Estimated by a model fitted to DFT

{"formula": "Ni3Sn4(20-1) on top of Al(100)", "xc": "surrogate r2SCAN+rVV10", "interfacial work of separation [J m⁻²]": 2.18}
{"formula": "PtGe(001) on top of PdCoO2(0001)", "xc": "surrogate r2SCAN+rVV10", "interfacial work of separation [J m⁻²]": 3.75}